At the ML-r2SCAN+rVV10 level, PdGaYTe$_3$ [P2$_1$/m] shows an ε″ (interband, 1.25 eV) of 5.69.
At the ML-DFT (r2SCAN) level, BiY$_2$Cu$_2$Zn$_2$ [R$\bar{3}$m] shows a small-sphere absorption in water over the 400–700 nm range of 18.6 μm²/μm³.
At the ML-DFT (r2SCAN) level, LaPd$_6$Si$_4$ [P$\bar{6}$m2] shows a reflectivity (550 nm) of 45.1 %.
According to ML-r2SCAN+rVV10, C$_7$H$_7$NO$_6$Cd [C2/c] has a predicted rate of change of the minimum vertical gap with the natural logarithm of volume of 1.67 eV.
According to ML-r2SCAN+rVV10, Ge6Se2SO3 [Pm-3m] has an ε″ (interband, 3 eV) of 17.1.
According to ML-DFT (r2SCAN), PdInTe [F$\bar{4}$3m] has a small-sphere absorption in water over the 400–700 nm range of 13.3 μm²/μm³.
At the ML-r2SCAN+rVV10 level, Rb$_4$Ca$_3$Br$_{10}$ [I4/mmm] shows a hole effective mass in the ab plane of 3.9 m0.
According to ML-r2SCAN shifted to the HSE06 gap, Li4CaMoO6 [C2] has an absorption threshold for vertical transitions at α = 1 μm⁻¹ of 4.24 eV.
According to ML-hybrid DFT (HSE06), NaAsN$_2$ [I$\bar{4}$2d] has a predicted minimum direct energy gap of 4.44 eV.
According to ML-DFT (r2SCAN), BaTaH$_7$ [Pa$\bar{3}$] (at 300 K) has a median mean free path of heat-carrying phonons of 35.5 nm.
According to ML-r2SCAN+rVV10, Ta$_7$Cr$_7$GaS$_{30}$ [P$\bar{1}$] has an elastic constant C$_{44}$ of 22.1 GPa.
At the ML-r2SCAN+rVV10 level, Tl$_4$U$_6$BBr$_{17}$ [P$\bar{4}$2$_1$m] shows a hole effective mass in the ab plane of 30.3 m0.